Estimated by a model fitted to DFT

When LaNi<sub>2</sub>(111) on GeSb<sub>2</sub>Te<sub>4</sub>(0001) is calculated with estimated r2SCAN+rVV10 (remark: this method failed a lab check: work of separation), the work of separation is 1.6 J/m². When I-42d MgSiAs2(101) on Pm-3m KTaO3(110) is calculated with estimated r2SCAN+rVV10, the work of separation is 1.2 J/m².